At the ML-r2SCAN meta-GGA level, IrAsP [P213] shows a refractive index anisotropy (Δn) of 0.011. According to ML-HSE06 hybrid DFT, BaAgP [P-42m] has a refractive index anisotropy (Δn) of 0.370. According to ML-r²SCAN and r²SCAN+rVV10, C3H5NO2SBe [P212121] has a refractive index anisotropy (Δn) of 0.112. At the ML-r2SCAN meta-GGA level, In4Si4AsP3 [Cc] shows a refractive index anisotropy (Δn) of 0.055. At the ML-HSE06 hybrid DFT level, the barium beryllium sulfide Ba2BeS3 [Pnma] shows a refractive index anisotropy (Δn) of 0.042. According to ML-HSE06 hybrid DFT, the strontium calcium zinc oxide SrCaZnO3 [P-1] has a refractive index anisotropy (Δn) of 0.035. According to ML-r2SCAN meta-GGA, Ra2HfO4 [I4/mmm] has a refractive index anisotropy (Δn) of 0.027. At the ML-r2SCAN meta-GGA level, the mercury cadmium zinc sulfide Hg2CdZnS4 [I-42m] shows a refractive index anisotropy (Δn) of 0.028. At the ML-r²SCAN, of the electrons alone, at long wavelengths level, the potassium silver barium fluoride K4Ag6BaF24 [I4] shows a refractive index anisotropy (Δn) of 0.114. At the ML-HSE06 hybrid DFT level, the magnesium gold tin selenide MgAu2SnSe4 [I222] shows a refractive index anisotropy (Δn) of 0.302. At the ML-r2SCAN meta-GGA level, YGe3N5 [P212121] shows a refractive index anisotropy (Δn) of 0.033. According to ML-HSE06 hybrid DFT, the beryllium cobalt gallium oxide BeCo2GaO6 [P1] has a refractive index anisotropy (Δn) of 0.356. According to ML-HSE06 hybrid DFT, KCu2Te3P5Se7 [Pmm2] has a refractive index anisotropy (Δn) of 0.514. At the ML-HSE06 hybrid DFT level, Sr29La2O32 [Cmmm] shows a refractive index anisotropy (Δn) of 0.000. According to ML-HSE06 hybrid DFT, HNO3 [P212121] has a refractive index anisotropy (Δn) of 0.170. According to ML-r²SCAN, of the electrons alone, at long wavelengths, Pa6Ra9B2O26 [P-3m1] has a refractive index anisotropy (Δn) of 0.032.